Values estimated by a neural network for possibly hypothetical materials.

At the ML-DFT (r2SCAN) level, the (010) surface of Sc3AsO7 [C2221] shows a valence band maximum below the vacuum level of 6.90 eV.
At the ML-r²SCAN+rVV10 level, AgSbO2(OH)2 (001) [#15] shows a valence band maximum below the vacuum level of 5.47 eV.